Compound	Space group	Case	Method	Remark	Result
CuPb2MnCl8	P-1	-	ML-r²SCAN+U+rVV10	-	predicted band gap 0.47 eV
NaAsSeS	Cc, monoclinic	-	ML-HSE	-	electronic permittivity 6.30
CsICl₂(011̄2) [R3̄m] on top of AlP(110) [F4̄3m]	-	-	ML-r²SCAN+rVV10	this method failed a lab check	work of separation 0.74 J/m²
SrSiO₃ (strontium metasilicate)	C2/c, monoclinic	(101̄) surface plane	ML-r²SCAN	-	ionization energy 6.58 eV